Surrogate-model predictions

compound & theory & remark & ideal work of separation [J/m²] \\
\hline
ZrW$_2$(110) [Fd-3m]/tetrapalladium sulfide (100) [P-42$_1$c] & estimated r²SCAN+rVV10 & - & 4.92 \\
Sr(111) on CaCO3(10−14) (calcite structure) & estimated r²SCAN+rVV10 & this method failed a lab check: a work of adhesion's change between two substrates & 0.61 \\
lanthanum monotelluride (100) [Fm-3m]/Ba$_2$PCl(10-14) [R-3m] & estimated r²SCAN+rVV10 & this method failed a lab check: work of separation & 1.02 \\
strontium titanate (110) [Pm-3m]/BST50(100) [I4mm] [perovskite (110)] & estimated r²SCAN+rVV10 & - & 2.87 \\
nickel monosilicide (001) [Pnma]/Cu$_3$Al(021) [Pmmn] & estimated r²SCAN+rVV10 & - & 2.81 \\
BaNb$_4$O$_6$(001) [P4/mmm]/Ti$_3$AlN(111) [Pm-3m] & estimated r²SCAN+rVV10 & - & 2.43 \\
Pm-3m TiRu(110) on Cmmm Ta5B6(010) & estimated r²SCAN+rVV10 & - & 5.8 \\
LiPb(11-20) [R-3m]/iron diselenide (010) [Pnnm] & estimated r²SCAN+rVV10 & this method failed a lab check: work of separation & 0.99 \\
Zr(0001) on Ta2O5(111) (B-type pentoxide structure) & estimated r²SCAN+rVV10 & this method failed a lab check: a work of adhesion's change between two substrates & 2.64 \\
zirconium(0001) [P6$_3$/mmc]/Cu$_2$HgGeS$_4$(103) [I-42m] & estimated r²SCAN+rVV10 & this method failed a lab check: work of separation & 3.55 \\
Pm-3m HoRh(111) on Pm-3n W(111) & estimated r²SCAN+rVV10 & - & 4.78 \\
LiGa(100) [Fd-3m]/PaIr$_3$(110) [Pm-3m] & estimated r²SCAN+rVV10 & - & 3.75 \\
P42/mnm RuO2(110) on Pm-3m NiAl(110) & estimated r²SCAN+rVV10 & - & 2.61 \\
hafnium nitride (100) [Fm-3m]/scandium diboride (10-11) [P6/mmm] & estimated r²SCAN+rVV10 & - & 2.12 \\
zirconium pentatelluride (010) [Cmcm]/PtAl(111) [P2$_1$3] & estimated r²SCAN+rVV10 & - & 1.11 \\
Pt$_3$Ge$_2$(100) [Pnma]/Zn$_3$Mo$_2$O$_9$(001) [P2$_1$/m] & estimated r²SCAN+rVV10 & this method failed a lab check: work of separation & 0.99 \\